Estimates for ideal, clean interfaces

KZnF<sub>3</sub>(110) on top of ZnAl<sub>2</sub>O<sub>4</sub>(110) by estimated r2SCAN+rVV10 → interface separation energy 2.22 J/m2
SrF<sub>2</sub>(110) on top of Ca<sub>2</sub>V<sub>2</sub>O<sub>7</sub>(001) by estimated r2SCAN+rVV10 → interface separation energy 0.7 J/m2